We used a machine-learned model to estimate what the named method would give for every value below; these are not calculations or measurements. Some random noise has been added.

For Hf on Ge's site next to interstitial B in zinc-blende SiGe (F-43m, an ordered alloy), we find the surrogate hybrid DFT (HSE06) E$_{bind}$ for neutral pair from neutral constituents (> 0 is attractive) to be 3.6 eV.
The binding energy (positive if they attract) (between neutral defects) obtained with surrogate hybrid DFT (HSE06) for In on Ge's site next to N on Ge's site in diamond-cubic Ge (Fd-3m) is 1.69 eV.
The short answer is that the surrogate hybrid DFT (HSE06) pair binding energy (energy released on pairing) for neutral defects for Pd on Si's site next to Zr on Si's site in zinc-blende SiGe (F-43m, an ordered alloy) is 1.1 eV.
In this work, the sequential binding energy (energy with which the preformed neutral cluster holds one further neutral interstitial) for the defect in diamond cubic Si made by adding an extra B atom between lattice sites to a vacancy decorated with four Te on adjacent substitutional sites at the surrogate hybrid DFT (HSE06) level is 1.0 eV.
The complex binding energy (neutral defects, energy released on pairing) that surrogate hybrid DFT (HSE06) assigns to Mg on Si's site next to O on Ge's site in zinc-blende SiGe (F-43m, an ordered alloy) is about 2.7 eV.
[surrogate hybrid DFT (HSE06)] The association energy (energy released on pairing) for neutral pair from neutral constituents for a cobalt–fluorine defect pair (Co_Ge–F_Ge) in zinc-blende SiGe (ordered alloy) is 1.3 eV.
